Predictions of a model fitted to DFT for possibly hypothetical materials (not first-principles results)

BiFe<sub>2</sub>NaSb<sub>14</sub>Se<sub>26</sub> (space group Pm) | ML-r²SCAN+rVV10 | shear modulus: 14.8 GPa